Surrogate-model predictions for possibly hypothetical materials (not calculations)

Task: estimate the ML-r2SCAN result for a neutral vacant N site (VN) in copper titanium nitride CuTi6N4 (R-3m) (nitrogen-rich environment).
Answer: defect formation enthalpy ΔH_f 3.70 eV

Task: estimate the ML-r2SCAN result for a neutral vacant S site (VS) in thulium sulfide Tm3S4 (Cmmm) (sulfur-rich environment).
Answer: defect formation enthalpy ΔH_f 4.99 eV

Task: estimate the ML-r2SCAN result for a neutral vacant Si site (VSi) in erbium iron silicide ErFeSi2 (Cmcm) (silicon-rich environment).
Answer: defect formation enthalpy ΔH_f 1.78 eV

Task: estimate the ML-r2SCAN result for a neutral vacant La site (VLa) in Sc-Ru-La-Sn compound ScRuLaSn (F-43m) (lanthanum-rich environment).
Answer: defect formation enthalpy ΔH_f 0.94 eV